Surrogate-model predictions

TiN (100) on a MnPt (001) substrate | ML-predicted r2SCAN+rVV10 | work of separation W$_{sep}$: 2.3 J m⁻²